# Estimates from a network trained on simulations for known or invented materials (not first-principles results)

ML-DFT (r2SCAN) predicts that Pt₃Ca/amorphous HfO₂ (remark: a learned potential made the glass) has an unrelaxed work of separation of 2.40 J/m2.